# Predictions of a model fitted to DFT for known or invented materials

When MgBe$_{8}$P$_{6}$ [P2/c] is calculated with ML-HSE06, the estimated least direct gap with spin-orbit coupling is 1.6 eV.
When TlCeCu2I8 [P-1] is calculated with ML-HSE06, the estimated least direct gap with spin-orbit coupling is 1.1 eV.
When IrP$_{3}$ [P$\bar{1}$] is calculated with ML-GW (G0W0 from r2SCAN), the estimated least direct gap with spin-orbit coupling is 1.5 eV.
We ran ML-r2SCAN on Rb$_{2}$PbCdF$_{6}$ [Fm$\bar{3}$m] and found that its estimated least direct gap with spin-orbit coupling is 4.6 eV.
We ran ML-r2SCAN+rVV10 on K$_{2}$TlAlTe$_{4}$ [I$\bar{4}$] and found that its estimated least direct gap with spin-orbit coupling is 1.0 eV.
When Tl$_{2}$LaS$_{4}$ [Pbca] is calculated with ML-r2SCAN+rVV10, the estimated least direct gap with spin-orbit coupling is 1.3 eV.
We ran ML-HSE06 on C$_{11}$H$_{8}$FNO [P$\bar{1}$] and found that its estimated least direct gap with spin-orbit coupling is 3.5 eV.
We ran ML-r2SCAN on Ag$_{3}$Cr(AsO$_{4}$)$_{2}$ [P3m1] and found that its estimated least direct gap with spin-orbit coupling is 1.3 eV.